compound	space group	case	method	ionization potential (IP) [eV]
Ca₂Cd₃S₅	No. 71	(109) surface plane, from the bulk band edges	ML-r2SCAN meta-GGA	5.17
TlC6O3NH2Br2	P-1	(01-1) surface, from the bulk band edges	ML-r2SCAN+rVV10	5.88